A fitted model's guesses:

We ran ML-r2SCAN on triclinic Ni2CrSe6 (P-1, #2) and found that its predicted bandgap is 0.00 eV.

When the YRh5/InP (001) interface is calculated with ML-r²SCAN with HSE06 band edges (remark: this method failed a lab check), the φBn is 0.26 eV.

When an orthorhombic Rb2AuSbS4(001) slab (Fddd, #70) (from the bulk band edges) is calculated with ML-HSE06, the ionization energy is 5.31 eV.

We ran ML-r²SCAN+rVV10 on ZnMgSe2 (P-4m2) and found that its CBM effective mass is 0.180 m0.

When the Cr_Sc–Sc_Cr double antisite in tetragonal K3Sc2Cr2As2O5 (I4/mmm, #139) (charge: 0) is calculated with ML-r2SCAN, the formation energy of a close antisite pair is 1.94 eV.

We ran ML-r²SCAN+D3 on amorphous As40Si19Ga6Te27Se8 (remark: a learned potential made the glass) and found that its predicted E_gap (excl. tail states) is 1.34 eV.

When the In0.125Al0.875As0.4375Sb0.5625/Hg0.0625Zn0.125Cd0.8125Se interface on a (001) InP substrate is calculated with ML-HSE06 + SOC (remark: this method failed a lab check), the conduction-band edge of Hg0.0625Zn0.125Cd0.8125Se above that of In0.125Al0.875As0.4375Sb0.5625 is -1.12 eV.

We ran ML-r2SCAN on a hexagonal Ti2ON(10-12) slab (P63/mmc, #194) and found that its workfunction is 3.30 eV.